LaAl0.25In0.75O3/KNbO3 on PrScO3(001) was studied in an ML model of a dielectric-dependent hybrid + spin-orbit coupling (remark: this method failed a lab check), where its valence band step from KNbO3 to LaAl0.25In0.75O3 equals 0.0 eV. Within ML-DD-RSH-CAM, O vacancy in Lu5O2NS4 (C2/m) (remark: further charges may be stable) is found to have a transition level ε(+/0) measured from the VBM of 2.6 eV.